Machine-learning estimates, not calculations

ML-predicted HSE06 gives tin hopping via vacancies in SiC in P63mc (4H, on Si's site, paired with a vacancy of Si, charge +1) an activation energy for migration of 7.14 eV.

ML-estimated HSE06 gives diffusing H interstitials with charge +1 in BAs (zinc-blende) a migration barrier of 0.61 eV.

estimated r2SCAN predicts that interstitially diffusing Ge in charge state +2 in ZrO2 (monoclinic) has a migration barrier of 2.94 eV.

estimated r2SCAN predicts that mobile interstitial Ti in charge state +2 in BeO (wurtzite) has a migration enthalpy of 1.52 eV.

ML-predicted HSE06 predicts that Ru migration by the interstitial mechanism in Al2O3 in R-3c (corundum, charge 0) has a migration energy of 2.11 eV.

estimated r2SCAN gives interstitial Co diffusion in Ga2O3 in C2/m (β-phase, charge 0) a migration barrier of 0.07 eV.

estimated DFT-HSE06 predicts that interstitial vanadium diffusion in zircon-type ZrSiO₄ (q=+5) has a migration barrier of 0.95 eV.

estimated r2SCAN gives Sn(Zn) diffusing via V(Zn), q = -2 in ZnSe in F-43m (zinc-blende) a migration enthalpy of 1.62 eV.

ML-r2SCAN gives Br_Te with a neighbouring V_Te in charge state +1 in zinc-blende ZnTe an energy barrier for diffusion (excluding formation) of 1.92 eV.

ML-predicted r2SCAN gives the B_Mg–V_Mg complex in the -1 charge state in MgO (rock-salt) a diffusion barrier of 2.1 eV.

ML-estimated r2SCAN predicts that interstitial Fe [+4] in HfZrO4 in Pc (ordered ferroelectric) has a migration energy of 2.67 eV.

ML-estimated r2SCAN predicts that the -1 state of Cl interstitial in Si (diamond-cubic) has a rate-limiting migration barrier of 1.29 eV.

surrogate HSE06 gives interstitial La atoms, q = +3 in CdTe in F-43m (zinc-blende) a migration barrier of 1.07 eV.

ML-estimated HSE06 gives Pd atom at an interstitial site [0] in fluorite CaF2 a migration enthalpy of 1.05 eV.

ML-predicted r2SCAN predicts that Ca_Sc bound to a nearest-neighbour Sc vacancy in charge state -4 in Sc2O3 (bixbyite) has a migration barrier of 2.62 eV.

ML-estimated r2SCAN predicts that Au atom at an interstitial site in the +1 charge state in GaP in F-43m (zinc-blende) has an energy barrier for diffusion (excluding formation) of 0.52 eV.

ML-predicted r2SCAN gives the Nb_Ga–V_Ga complex in the -1 charge state in GaN in P63mc (wurtzite) a rate-limiting migration barrier of 2.59 eV.

ML-predicted r2SCAN gives S migration by the interstitial mechanism in GaAs in F-43m (zinc-blende, charge +1) a migration barrier of 1 eV.

surrogate r2SCAN gives interstitial B atoms [+1] in Y3Al5O12 (garnet) a migration barrier of 1.19 eV.

ML-estimated r2SCAN predicts that mobile interstitial Ti in charge state +3 in In2O3 in Ia-3 (bixbyite) has a migration barrier of 1.48 eV.

ML-estimated r2SCAN gives the -1 state of the Ag interstitial in C in Fd-3m (diamond-cubic) a rate-limiting migration barrier of 5.14 eV.

surrogate HSE06 gives interstitially diffusing Fe carrying total charge 0 in HfO2 (monoclinic) a rate-limiting migration barrier of 2.34 eV.

ML-predicted r2SCAN predicts that Mg substituting Ti and migrating via a Ti vacancy in rock-salt TiC has a migration barrier of 4.9 eV.

ML-HSE06 gives interstitially diffusing Au in charge state -1 in InGaAs2 (ordered zinc-blende) a migration barrier of 0.59 eV.

surrogate r2SCAN predicts that Sr_B + V_B complex carrying total charge -4 in cubic BN has a migration energy of 3.67 eV.

ML-predicted r2SCAN gives S_Au with a neighbouring V_Au in Au in Fm-3m (fcc) a rate-limiting migration barrier of 0.29 eV.

ML-predicted r2SCAN gives Se(Ge) diffusing via V(Ge) [-1] in germanium a migration barrier of 1.2 eV.

ML-predicted HSE06 gives Te_O bound to a nearest-neighbour O vacancy in the 0 charge state in HfSiO4 (zircon-type) a long-range migration barrier of 4.55 eV.

ML-estimated DFT (r2SCAN) gives migration of the vanadium interstitial in tetragonal tin dioxide in P4₂/mnm (rutile, 5+ charge state) a migration barrier of 0.65 eV.

surrogate r2SCAN gives interstitial Be atoms [+2] in LaAlO3 (rhombohedral) an activation energy for migration of 1.26 eV.

ML-predicted r2SCAN predicts that La on Ta moving with a neighbouring V_Ta in bcc Ta has a migration barrier of 1.26 eV.

ML-estimated r2SCAN predicts that P in interstitial configuration carrying total charge +3 in zinc-blende AlAs has an energy barrier for diffusion (excluding formation) of 1.33 eV.